β-In0.25Ga1.75O3/β-AlIn0.5Ga0.5O3 on β-AlIn0.25Ga0.75O3(001)
functional: an ML model of a dielectric-dependent hybrid + spin-orbit coupling
remark: this method failed a lab check
electron barrier from the first layer into the second: 0.28 eV

interface of CaZrO₃ with SrₓPb₁₋ₓSnO₃ (x = 0.5), (001) orientation, at the in-plane lattice constant of LaSc₀.₅Lu₀.₅O₃
functional: an ML model of a dielectric-dependent hybrid + spin-orbit coupling
remark: this method failed a lab check
electron barrier from the first layer into the second: -1.98 eV

interface of BaₓPb₁₋ₓHfO₃ (x = 0.5) with Ba₀.₅Pb₀.₅Hf₀.₅Ti₀.₅O₃, (001) orientation, at the in-plane lattice constant of Sr₀.₅Pb₀.₅ZrO₃
functional: an ML model of a dielectric-dependent hybrid + spin-orbit coupling
remark: this method failed a lab check
electron barrier from the first layer into the second: -0.67 eV

LaScO3/LaGa0.5Sc0.5O3 on K0.5Ag0.5NbO3(001)
functional: an ML model of a dielectric-dependent hybrid + spin-orbit coupling
remark: this method failed a lab check
electron barrier from the first layer into the second: 0.36 eV

interface of β-AlInₓGa₁₋ₓO₃ (x = 0.5) with β-(AlₓIn₁₋ₓ)₂O₃ (x = 0.75), (010) orientation, at the in-plane lattice constant of β-Al₁.₅In₀.₂₅Ga₀.₂₅O₃
functional: an ML model of a dielectric-dependent hybrid + spin-orbit coupling
remark: this method failed a lab check
electron barrier from the first layer into the second: 0.84 eV

interface of Ca₀.₅Pb₀.₅Zr₀.₅Sn₀.₅O₃ with PbSnO₃, (001) orientation, at the in-plane lattice constant of SrZr₀.₇₅Sn₀.₂₅O₃
functional: an ML model of a dielectric-dependent hybrid + spin-orbit coupling
remark: this method failed a lab check
electron barrier from the first layer into the second: -1.70 eV

interface of K₀.₅Ag₀.₅Ta₀.₅Nb₀.₅O₃ with KTaO₃, (001) orientation, at the in-plane lattice constant of SrTiO₃
functional: an ML model of a dielectric-dependent hybrid + spin-orbit coupling
remark: this method failed a lab check
electron barrier from the first layer into the second: 0.29 eV

interface of β-(AlₓGa₁₋ₓ)₂O₃ (x = 0.625) with β-Al₀.₂₅In₀.₂₅Ga₁.₅O₃, (001) orientation, at the in-plane lattice constant of β-Ga₂O₃
functional: an ML model of a dielectric-dependent hybrid + spin-orbit coupling
remark: this method failed a lab check
electron barrier from the first layer into the second: -1.09 eV

interface of PbTiO₃ with SrₓPb₁₋ₓHfO₃ (x = 0.5), (001) orientation, at the in-plane lattice constant of Ba₀.₅Pb₀.₅TiO₃
functional: an ML model of a dielectric-dependent hybrid + spin-orbit coupling
remark: this method failed a lab check
electron barrier from the first layer into the second: 1.39 eV

interface of LaAlO₃ with LaAlₓY₁₋ₓO₃ (x = 0.75), (001) orientation, at the in-plane lattice constant of CaTiO₃
functional: an ML model of a dielectric-dependent hybrid + spin-orbit coupling
remark: this method failed a lab check
electron barrier from the first layer into the second: 0.60 eV

interface of β-(AlₓGa₁₋ₓ)₂O₃ (x = 0.75) with β-Al₀.₂₅In₀.₂₅Ga₁.₅O₃, (−201) orientation, at the in-plane lattice constant of β-Al₁.₅In₀.₂₅Ga₀.₂₅O₃
functional: an ML model of a dielectric-dependent hybrid + spin-orbit coupling
remark: this method failed a lab check
electron barrier from the first layer into the second: -1.17 eV

interface of β-AlₓIn₁₋ₓGaO₃ (x = 0.75) with β-Al₁.₂₅In₀.₅Ga₀.₂₅O₃, (010) orientation, at the in-plane lattice constant of β-Al₀.₇₅In₀.₂₅GaO₃
functional: an ML model of a dielectric-dependent hybrid + spin-orbit coupling
remark: this method failed a lab check
electron barrier from the first layer into the second: -0.12 eV

interface of β-AlₓIn₁₋ₓGaO₃ (x = 0.5) with β-Ga₂O₃, (−201) orientation, at the in-plane lattice constant of β-Ga₂O₃
functional: an ML model of a dielectric-dependent hybrid + spin-orbit coupling
remark: this method failed a lab check
electron barrier from the first layer into the second: -0.10 eV

SrHf0.75Ti0.25O3/BaZrO3 on Sr0.5Pb0.5ZrO3(001)
functional: an ML model of a dielectric-dependent hybrid + spin-orbit coupling
remark: this method failed a lab check
electron barrier from the first layer into the second: 0.43 eV

YInO3/Sr0.5Pb0.5ZrO3 on Ca0.5Pb0.5Zr0.5Ge0.5O3(001)
functional: an ML model of a dielectric-dependent hybrid + spin-orbit coupling
remark: this method failed a lab check
electron barrier from the first layer into the second: -0.13 eV

SrZrO3/AgTaO3 on SrTiO3(001)
functional: an ML model of a dielectric-dependent hybrid + spin-orbit coupling
remark: this method failed a lab check
electron barrier from the first layer into the second: -1.65 eV